Surrogate-model predictions

## P63/mmc Sm(0001) on Pm-3m ScPt3(111)
ML-r2SCAN+rVV10 results
work of separation W_sep: 3.6 J/m²